Surrogate-model predictions

| formula | functional | remark | work of separation [J/m²] |
|---|---|---|---|
| P63/mmc NiAs(10-11)/Fm-3m Pt(100) interface | ML-predicted r2SCAN+rVV10 | - | 3.45 |
| P6/mmm LaCu2(0001)/R32 Ni3Se2(01-12) interface | ML-predicted r2SCAN+rVV10 | - | 2.17 |
| Fm-3m Co2MnGa(110) on P4/mmm FePd(101) | ML-predicted r2SCAN+rVV10 | - | 3.93 |
| Pm-3m PaIr3(110)/Fm-3m LaS(100) interface | ML-predicted r2SCAN+rVV10 | - | 2.57 |
| P213 PdGa(111)/Pm-3m CoGa(110) interface | ML-predicted r2SCAN+rVV10 | - | 2.75 |
| Fm-3m NbC(100) on P63/mmc MoS2(0001) | ML-predicted r2SCAN+rVV10 | this method failed a lab check: work of separation | 0.69 |
| C2/m Hf2Te(001)/P63/mmc NbSe2(0001) interface | ML-predicted r2SCAN+rVV10 | - | 1.05 |
| P63/mmc Zn(0001) on P-421m BaS3(101) | ML-predicted r2SCAN+rVV10 | this method failed a lab check: work of separation | 0.59 |